Estimates, from a fitted model

At room temperature, cubic NbNi2Po (No. 225) has an ML-estimated energy of formation of -0.35 eV atom⁻¹.